La3Y3W2O14 (space group C2) by ML-r2SCAN+U => hole effective mass along c 9 m_0
Y4Si2O7S3 (space group I41/amd, No. 141), As incorporated on the S sublattice by ML-DFT-HSE06 (remark: further charges may be stable) => E_c − ε(0/1-) 2.2 eV
SrGa2SiSe6 (space group C2/c) by ML-r2SCAN+rVV10 => predicted band-gap deformation potential dE_g/d ln V 1.2 eV
Na5Sc19 (space group I4/m) by ML-DFT-r2SCAN => interband ε_2 at 1.25 eV 26